# Properties predicted by machine learning for possibly hypothetical materials (not calculations)

ML-r2SCAN+U predicts that MnBO$_{3}$ [Pmc2$_{1}$] has a predicted band gap of 0.65 eV.